1. hexagonal Pt3Ca2Si in P63/mmc: ML-r²SCAN E_coh 5.39 eV per atom